Machine-learning estimates, not calculations

- L12 TmIn₃ (100) grown on trigonal Ho₂O₂Se (0001): estimated r²SCAN+rVV10 (remark: this method failed a lab check: work of separation) work of separation 1.2 J/m²
- cubic NaCl (110) grown on hexagonal PrBr₃ (10-11): estimated r²SCAN+rVV10 work of separation 0.25 J/m²
- Pm-3m MgPd(110) on P4/mmm MnIr(112): estimated r²SCAN+rVV10 work of separation 3.22 J/m²
- cubic Laves phase YRh₂ (100) grown on TaN (10-11) [P-62m]: estimated r²SCAN+rVV10 work of separation 3.33 J/m²